Estimated by a model fitted to DFT

the hexagonal Co (10-10)/HfGeTe4 (010) interface was studied in surrogate r2SCAN+rVV10 (remark: this method failed a lab check: work of separation), where its work of separation equals 1.19 J/m². the BaGeO3 (001)/SrNb2O6 (101) interface was studied in surrogate r2SCAN+rVV10, where its work of separation equals 0.79 J/m². the PtAl (111)/Sc2O2S (0001) interface was studied in surrogate r2SCAN+rVV10 (remark: this method failed a lab check: work of separation), where its work of separation equals 1.16 J/m². Within surrogate r2SCAN+rVV10, Imm2 Cu2SnTe3(010) on P4/mbm Nb3B2(100) is found to have a work of separation of 2.9 J/m².